# Properties predicted by machine learning for real and hypothetical materials

BaIrAg3 in #107, (1 0 0) face by ML-DFT (r2SCAN) => work function 3.37 eV
Ti2Cu3Si in R3m, (21-31) surface by ML-DFT (r2SCAN) => work function 4.08 eV